Source of all values: a machine-learned model estimating the named method's output, not calculations or measurements. Some random noise has been added.

The ML-estimated HSE value of the association energy (neutral pair from neutral constituents, energy released on pairing) for a nickel–beryllium defect pair (Ni_i–Be_Ge) in zinc-blende Si0.5Ge0.5 (an ordered alloy) is 1.5 eV.
The total binding energy (neutral cluster relative to all its separate neutral parts, positive if bound) obtained with ML-estimated HSE for a vacant site bordered by one Te and one Mg in substitutional positions in α-Ge is 4.2 eV.
In ML-estimated HSE, the incremental interstitial binding energy associated with an extra N atom between lattice sites trapped by a cluster of one N substituted next to a vacancy in diamond cubic Si (Fd-3m) (remark: all defects neutral) is 4.7 eV.
With exchange and correlation described by ML-estimated HSE, the pairing energy (neutral defects, energy released on pairing) for a vacancy of Ge next to interstitial Cu in diamond-cubic Ge (Fd-3m) is 2.5 eV.
For reference, the ML-estimated HSE binding energy (positive if they attract) (between neutral defects) for C_{Ge}–Ru_{Si} in zinc-blende Si0.5Ge0.5 (F-43m, cubic, chemically ordered alloy) is 1.1 eV.
Turning to the Mo–Br complex (Mo(Ge)–Br(Ge)) in α-Ge, the ML-estimated HSE E_b for neutral pair from neutral constituents (positive if bound) amounts to 1.1 eV.
For a system consisting of the Pd–Ga complex (Pd_Ge–Ga_Ge) in germanium (Ge), the ML-estimated HSE complex binding energy (neutral pair from neutral constituents, energy cost of separating the pair) is 0.22 eV.
For the binding energy (positive = bound) for neutral pair from neutral constituents for vanadium on Ge's site next to interstitial Ti in diamond-cubic Ge (Fd-3m), the ML-estimated HSE value is 1.9 eV.
Question: For the Zr_i-Cl_Si associate in Si-I, what is the pair binding energy for neutral defects (energy released on pairing) in ML-estimated HSE? Answer: 2.4 eV.
Entry for Mn at an interstitial site trapped by the dopant-decorated vacancy B2V in diamond-cubic germanium (No. 227): ML-estimated HSE incremental binding energy (separate cluster and interstitial minus the combined complex, all neutral) = 4.3 eV.
Next is a vacant site bordered by one Al and two Be in substitutional positions in Si-I, where ML-estimated HSE puts the cluster binding energy (isolated neutral vacancy and dopants minus the neutral cluster) at 4.6 eV.
The ML-estimated HSE prediction for the binding energy (positive if bound) for neutral pair from neutral constituents of Cl on a lattice site neighboring Ni on a lattice site (Cl_Ge–Ni_Ge) in Ge is about 1.4 eV.
As for a vacancy of Si next to Sb on Ge's site in zinc-blende SiGe (F-43m, an ordered alloy), the binding energy (positive if they attract) (between neutral defects) with ML-estimated HSE comes out at about 1.7 eV.
For Ba on Si's site next to Co on Ge's site in zinc-blende SiGe (F-43m, an ordered alloy), we find the ML-estimated HSE association energy (positive if bound) for neutral defects to be about 1.7 eV.
The entry for the complex formed when B at an interstitial site joins the vacancy-dopant cluster Sn4V in α-Ge records the ML-estimated HSE trapping energy (energy released when the neutral cluster binds one more neutral interstitial) as about 4.5 eV.
